Surrogate-model predictions

orthorhombic HfO$_{2}$ (Pca2$_{1}$, no. 29), tellurium-silicon pair (Te$_{\mathrm{O}}$–Si$_{\mathrm{O}}$); ML-hybrid DFT (HSE06) (remark: shallow levels aren't counted); (6+/4+) transition level below the conduction band 3.73 eV
HfSiO4 (I41/amd), Y on Hf's site next to interstitial vanadium (V, which isn't a vacancy); ML-estimated hybrid DFT (HSE06) (remark: shallow levels aren't counted); (0/-) acceptor level below the conduction band 1.87 eV
beta-Si$_{3}$N$_{4}$ (P6$_{3}$/m, no. 176), zirconium-lanthanum pair (Zr$_{\mathrm{Si}}$–La$_{\mathrm{Si}}$); ML-predicted hybrid DFT (HSE06) (remark: shallow levels aren't counted); (0/-) acceptor level below the conduction band 4.42 eV
monoclinic ordered Hf$_{0.5}$Zr$_{0.5}$O$_{2}$ (Pc, no. 7), oxygen-yttrium pair (O$_{\mathrm{i}}$–Y$_{\mathrm{Hf}}$), an ordered alloy; surrogate hybrid DFT (HSE06) (remark: shallow levels aren't counted); (2+/+) double donor level below the conduction band 5.01 eV
monoclinic ZrO$_{2}$, copper-barium pair (Cu$_{\mathrm{Zr}}$–Ba$_{\mathrm{Zr}}$); surrogate hybrid DFT (HSE06) (remark: shallow levels aren't counted); (3-/4-) transition level below the conduction band 2.41 eV
h-BN (P63/mmc), B on N's site next to Ca on B's site; ML-estimated hybrid DFT (HSE06) (remark: shallow levels aren't counted); (+/0) donor level below the conduction band 3.4 eV
fluorite CaF$_{2}$, nickel-sulfur pair (Ni$_{\mathrm{i}}$–S$_{\mathrm{F}}$); surrogate hybrid DFT (HSE06) (remark: shallow levels aren't counted); (-/2-) double acceptor level below the conduction band 0.09 eV
rutile SnO$_{2}$, nitrogen-iron pair (N$_{\mathrm{i}}$–Fe$_{\mathrm{Sn}}$); surrogate hybrid DFT (HSE06) (remark: shallow levels aren't counted); (3+/2+) triple donor level below the conduction band 2.36 eV
zinc blende Si$_{0.5}$Ge$_{0.5}$ (F-43m, no. 216), chromium-palladium pair (Cr$_{\mathrm{i}}$–Pd$_{\mathrm{Ge}}$), an ordered alloy; ML-predicted hybrid DFT (HSE06) (remark: shallow levels aren't counted); (+/0) donor level below the conduction band 0.86 eV
periclase (MgO), vacancy-arsenic pair (V$_{\mathrm{O}}$–As$_{\mathrm{Mg}}$); ML-estimated hybrid DFT (HSE06) (remark: shallow levels aren't counted); (+/0) donor level below the conduction band 1.81 eV
4H-SiC (P63mc), B on Si's site next to In on C's site; ML-predicted hybrid DFT (HSE06) (remark: shallow levels aren't counted); (+/0) donor level below the conduction band 2.22 eV
wurtzite ZnO, silicon-manganese pair (Si$_{\mathrm{O}}$–Mn$_{\mathrm{Zn}}$); ML-hybrid DFT (HSE06) (remark: shallow levels aren't counted); (+/0) donor level below the conduction band 0.99 eV